Estimates, from a fitted model

Columns: ML-estimated bulk modulus K [GPa]; ML-estimated volume per atom V₀ [Å³]; ML-estimated coefficient of thermal conductivity [W m⁻¹ K⁻¹]; ML-estimated linear thermal expansion coefficient [10⁻⁶ K⁻¹]
CsYF₄: 42.5 18.49 1.9 18.9
Er₂Ge₂S₇: 53 22.8 1.6 8.4
YTi₂O₆: 160 11.60 3.1 8.4
Zr₃NbFe₈: 163 14.44 13 10.3
Ba2Al5InC4S15: 24.7 23.9 1.0 13.1
PTe5: 20.5 32.7 2.5 20.8
AlDyH₂S₄: 44.7 18.22 1.6 13.1
B₃InON: 106 11.17 10 9.0
rhombohedral Sr₂.₃₇Cd₀.₆₃SeO₆ (R3̄): 96 14.30 1.4 13.1
cubic KRe₂O₆ (Fd3̄m): 163 13.74 10 6.3
TbLaO₃: 143 15.37 2.2 9.6
Mg(PO₃)₂: 76 11.58 5.5 10.2
Ca2FeIrO6 (P21/c): 170 11.37 3.4 9.9
AuAlS₂: 77 19.67 3.5 8.3
cubic Zn₂Cd₂O₇ (Fd3̄m): 150 11.53 3.4 10.7
Li₂₄Ge₁₃₆: 62 20.4 14 11.9
YN2: 160 12.13 14 10.1
platinum(II) bromide: 18.6 27.1 3.8 24.2
Ce₄Ba₃S₉: 58 27.5 1.2 11.6
orthorhombic Mn₃Rb₂Te₄ (Ibam): 19.4 33.3 1.2 22.1
MnV₄S₈: 65 17.29 2.8 12.7
Ga₂Bi₂Te₂PbS₅: 34.9 27.2 0.53 12.2
Na₀.₅₄Ca₀.₄₆Mg₀.₃Ti₀.₇Si₂O₆: 115 11.59 2.8 7.3
MnSn₂Se₄: 36.2 25.4 1.0 14.6
SnTeO₄: 47.1 14.06 2.7 12.9
TiNbAlB: 162 13.88 33 8.2
Na₁₂Ni₃TeH₁₆: 23.3 13.53 2.1 32.1
CdP₃: 59 20.5 3.5 7.5
SrNiSi2O6: 108 11.69 3.8 10.8
Cs₂Mg(CO₃)₂: 39.6 15.47 1.7 23.4
Bi3SeI: 34.2 33.6 0.53 18.3
NbNdO₃: 167 12.96 4.1 8.5